Predictions of a model fitted to DFT (not simulated directly)

Calculations on monoclinic Li5PaO5 (#12) with ML-r²SCAN yield an estimated band-gap energy of 3.7 eV. With ML-r²SCAN, we obtain for Bi-Ta-Ga-O glass (cation ratio Bi:Ta:Ga = 48:43:9) (remark: a learned potential made the glass) a static relative permittivity of 24. Calculations on ZnS(001) contacted by Mo2B with ML-r2SCAN with HSE06 band edges (remark: this method failed a lab check) yield an electron barrier height of 1.2 eV. Calculations on a largely disordered MoSr gate on a-Al2O3 with ML-r²SCAN (remark: a learned potential made the glass) yield an ideal work of separation with unrelaxed surfaces of 3.0 J/m².